Learned estimates of DFT results for materials that may not exist

Calculations on Gd2O2(SO4) (space group C2/c) with ML-r2SCAN, with HSE06's ε∞ yield a static dielectric constant of 13.6.